These notes report only estimates from a machine-learned model of what the named methods would give, not calculations or measurements. Some random noise has been added.

Within ML-HSE06 hybrid DFT, the pair binding energy for neutral defects (isolated defects minus complex) for P on N's site next to Te on N's site in beta-Si3N4 (P63/m) comes to 0.9 eV.
The entry for the Nb_i–Ta_i complex in CuAu-I ordered In0.5Ga0.5As (ordered alloy) records the ML-HSE06 hybrid DFT pair binding energy (neutral pair from neutral constituents, positive means attraction) as 0.91 eV.
At the ML-HSE06 hybrid DFT level, the Eb (energy released on pairing) for neutral defects for a pair made of Sc on the In site and La on the In site in cubic indium oxide is about 0.1 eV.
We report the ML-HSE06 hybrid DFT association energy (neutral pair from neutral constituents, energy cost of separating the pair) for the complex formed by a Be substitutional on Hf and a Cu interstitial defect in m-hafnium dioxide as 5.2 eV.
Here the E$_b$ (energy cost of separating the pair) for neutral pair from neutral constituents for interstitial Al next to interstitial Mn in beta-Si3N4 (P63/m) is given by ML-HSE06 hybrid DFT as 1.8 eV.
If you need the binding energy (positive if they attract) (between neutral defects) for a defect pair of Re at the Sc position and Ag in an interstitial position in cubic O3Sc2, ML-HSE06 hybrid DFT gives 0.8 eV.
Turning to a vacancy of Hf next to Re on Hf's site in HfO2 (Pca21), the ML-HSE06 hybrid DFT binding energy (positive if they attract) (between neutral defects) amounts to 2.78 eV.
According to ML-HSE06 hybrid DFT, the binding energy (cost of moving the two defects far apart, all species neutral) for B substituting for Te with an added Zr atom on top of the layer as its nearest neighbour in 1L-MoTe2 equals about 1.35 eV.
Applied to an As_P-Cl_P pair in zinc blende gallium phosphide, ML-HSE06 hybrid DFT gives the association energy (neutral pair from neutral constituents, energy released on pairing) as 0.4 eV.
